| crystal | symmetry | case | method | remark | result |
|---|---|---|---|---|---|
| Na2Sc2Te3S | C2 | - | ML-HSE | - | predicted bandgap 1.7 eV |
| amorphous Ca11Cu16Nb62Ti11 alloy | - | - | ML-r²SCAN | a learned potential made the glass | formation energy relative to the pure elements 0.2 eV atom⁻¹ |
| Sn9Pt6OS2 | P1 | (001)-oriented surface | an ML model of the study of adsorption in HSE06 (starting from r2SCAN's structures) | - | adsorption energy E_ads of OH calculated with the HSE06 hybrid functional 0.1 eV |
| Cmc2_1 Sr2Nb2O7 (010)/P4_2/nmc ZrO2 (001) | - | - | ML-r2SCAN+rVV10 | this method failed a lab check | separation work 1.0 J/m^2 |
| LaNb2W | P4/mmm | - | ML-r²SCAN | - | plasma energy 4.8 eV |
| Ca2ZnSeO6 | P2_1/c | - | ML-r²SCAN | - | hole effective mass 2.5 m_e |
| Rh (001) bonded to CdF2 (111) | - | - | ML-r2SCAN+rVV10 with HSE06 band edges | - | Schottky barrier to the conduction band 0.8 eV |
| ZrO2–crystalline Ti3TaC4 interface, with 2 O/nm² at the interface | - | - | ML-r²SCAN | a learned potential made the glass; this method failed a lab check | eWF 4.0 eV |
| a-BHfYSiOxNy (B:Hf:Y:Si = 36:33:20:11, O:N = 50:50) | - | - | ML-r²SCAN | a learned potential made the glass | zero-frequency dielectric constant 15 |
| Tl2HgS2 | P-1 | at 300 K | ML-r2SCAN+rVV10 | - | κ_lat without phonon-isotope scattering 0.5 W/m-K |
| 1L MoSe2 in contact with NiSi2 (110) | - | - | ML-r2SCAN+rVV10 | - | work per unit area to rigidly separate the interface 0.4 J/m^2 |
| NbS3 | P2_1/c | S-site H (H_S) | ML-r2SCAN+rVV10 with HSE06 band edges | further charges may be stable | (+/0) CTL above the VBM 0.4 eV |
| Pu2Tl3Zn2In3F24 | P2_12_12_1 | - | ML-r²SCAN | - | formation energy per atom -2.9 eV atom⁻¹ |
| PtCo3 | Cmcm | (001)-oriented surface | ML-RPBE | - | RPBE-calculated nitrogen adsorption energy ΔE_N* 0.1 eV |
| AuGa2/Si (110) | - | - | ML-r²SCAN | - | specific interface energy γ_i 0.8 J/m^2 |
| CaMgAlI | P3m1 | neutral I vacancy defect (Vac_I), I-rich | ML-r2SCAN+rVV10 | - | defect formation enthalpy ΔH_f 3.1 eV |
| a-SiO2/a-HfO2 (oxide layer: 75% K + 25% La) | - | - | ML-r²SCAN | a learned potential made the glass; this method failed a lab check; the HfO2 is largely crystalline | threshold voltage shift -1.73 V |
| K (110) bonded to ZrO2-terminated BaZrO3 (001) | - | - | ML-r2SCAN+rVV10 | this method failed a lab check | ideal work of separation (W_sep) 0.6 J/m^2 |
| AgMgGaSe3 | Cm | Mg-site vanadium | ML-DD-RSH-CAM | further charges may be stable | (+/0) CTL above the VBM 0.6 eV |
| 1L PbI2 in contact with Zn (10-10) | - | - | ML-r2SCAN+rVV10 with HSE06 band edges | this method failed a lab check | Schottky barrier to the conduction band 0.0 eV |
| Ti | P6_3/mmc | dilute-limit Ga incorporation | ML-r²SCAN | - | heat of solution with respect to the pure elemental solute -1.1 eV |
| Y3ONTe2 | Pnma | - | ML-HSE | - | predicted bandgap 1.9 eV |
| (NO)(CO2)(BF4) | P2_1/m | F_i migration, ion charge: -1, path: the easiest | ML-HSE06 on a learned potential's paths | - | migration barrier 0.5 eV |
| AgSbO3/BiYO3 heterojunction, (001) orientation, at the in-plane lattice constant of KTaO3 | - | - | an ML model of a dielectric-dependent hybrid + spin-orbit coupling | this method failed a lab check | valence band offset ΔE_v (positive if lower in the second layer) -0.5 eV |